crystal	space group	method	Abbe number
MnGe3Mo2F12	P2	ML-r2SCAN+U+rVV10 shifted to the HSE06 gap	27.4